# Surrogate-model predictions for materials that may not exist (not simulated directly)

Calculations on B4F4H16P4 (No. 11) with ML-hybrid DFT (HSE06) yield a predicted band gap Eg of 6.9 eV.

With ML-hybrid DFT (HSE06), we obtain for O6Ru2Si (No. 148) a predicted band gap Eg of 1.5 eV.